Formula, Symmetry, Theory, r2SCAN band gap with spin-orbit coupling [eV]
Ag2MnP2S6, C2/c, ML-r2SCAN with spin–orbit coupling, 2.08
BeCs3H13Na8, C2/c, ML-r2SCAN with spin–orbit coupling, 3.62
AsTeSe2, P1, ML-r2SCAN with spin–orbit coupling, 0.96
N2O5Zr4, P6_3/mmc, ML-r2SCAN with spin–orbit coupling, 2.47
Cs2KSb, P6_3/mmc, ML-r2SCAN with spin–orbit coupling, 0.65
Ca2O6VY, C2/m, ML-r2SCAN with spin–orbit coupling, 2.04
GeS2, P2_1/m, ML-r2SCAN with spin–orbit coupling, 1.77
K4Mo4O16Si, Cc, ML-r2SCAN with spin–orbit coupling, 3.96
BiF6KMg, Imma, ML-r2SCAN with spin–orbit coupling, 4.34
H6O4Si5, P-1, ML-r2SCAN with spin–orbit coupling, 4.28
ordered Al0.5In0.5Cl3, R-3, ML-r2SCAN with spin–orbit coupling, 4.08
AcGeIZn, R-3m, ML-r2SCAN with spin–orbit coupling, 0.33
CaNH, P6/m, ML-r2SCAN with spin–orbit coupling, 2.37
KLiZnS2, I-4m2, ML-r2SCAN with spin–orbit coupling, 3.13
As7PbS23Sb7, I4mm, ML-r2SCAN with spin–orbit coupling, 1.65
AlGe3KO8, P-1, ML-r2SCAN with spin–orbit coupling, 4.11
Na2CdCl4, Pbam, ML-r2SCAN with spin–orbit coupling, 4.31
CsRb2Sn2Ir3F16, P21/c, ML-r2SCAN with spin–orbit coupling, 1.81
H8Na3V, P1, ML-r2SCAN with spin–orbit coupling, 1.88
ZnB4H14C12N6, P321, ML-r2SCAN with spin–orbit coupling, 4.24
Ge2Li6S7, C2/c, ML-r2SCAN with spin–orbit coupling, 3.05
Ag2BaBeF10Zr, P6_3/mmc, ML-r2SCAN with spin–orbit coupling, 3.46
Li3NaO4Si, P1, ML-r2SCAN with spin–orbit coupling, 5.37
Bi18H24FeN14O6, R-3, ML-r2SCAN with spin–orbit coupling, 0.54